Estimated by a model fitted to DFT

crystal; symmetry; case; functional; remark; result
zinc-blende GaAs; F-43m; interstitial F next to interstitial F; ML-HSE; -; E_bind (> 0 is attractive) for F(i)[-] + F(i)[-] -> (F(i)-F(i))[2-] -0.1 eV
baddeleyite-type HfO2; -; Fe(Hf)-S(O) complex; ML-HSE; shallow levels aren't counted; ε(3+/2+) − Ev 1.7 eV